A fitted model's guesses for known or invented materials:

## Y2ZrO5 [Pnma, #62]
ML-DFT-r2SCAN results
hole mass: 2.06 m0

## H22BrClO12 [Fddd, #70]
ML-r2SCAN+rVV10 results
hole mass: 17.6 m0